At the ML-r2SCAN+rVV10 level, monolayer SnO supported on TaN (100) shows an unrelaxed work of separation W_sep of 1.64 J m⁻².
At the ML-r2SCAN+rVV10 level, monolayer Sb2Te3 on W(111) shows an unrelaxed work of separation W_sep of 3.77 J m⁻².
At the ML-r2SCAN+rVV10 level, monolayer antimonene supported on Co (10-10) shows an unrelaxed work of separation W_sep of 2.33 J m⁻².
According to ML-r2SCAN+rVV10, monolayer BiOI supported on AuAl2 (111) has an unrelaxed work of separation W_sep of 0.34 J m⁻².
According to ML-r2SCAN+rVV10, monolayer ZrSe3 supported on Mg (0001) has an unrelaxed work of separation W_sep of 1.63 J m⁻².
At the ML-r2SCAN+rVV10 level, monolayer α-In2Se3 (octahedral In down) on Pd(111) shows an unrelaxed work of separation W_sep of 1.64 J m⁻².
At the ML-r2SCAN+rVV10 level, monolayer PtSe2 supported on Sc (10-10) shows an unrelaxed work of separation W_sep of 5.25 J m⁻².
According to ML-r2SCAN+rVV10, monolayer TiS3 supported on Pt (100) has an unrelaxed work of separation W_sep of 2.16 J m⁻².